| formula | symmetry | method | ε(0) |
|---|---|---|---|
| sodium triniobate (NaNb3O8) | Pmmn, No. 59 | ML-r2SCAN and r2SCAN+rVV10 | 18.4 |